Calculated results with some random noise added

approximate HSE06 run on HfZrO4 (Pc), Si on Hf's site next to a vacancy of Zr, an ordered alloy (remark: Si_Hf–v_Zr(0) can rearrange into a lower defect; the host may rearrange around Si_Hf–v_Zr(0); Si_Hf–v_Zr can rearrange into a lower defect; v_Zr(0) can rearrange into a lower defect; the host may rearrange around v_Zr(0); v_Zr can rearrange into a lower defect) finished: binding energy of the neutral pair = 0.78 eV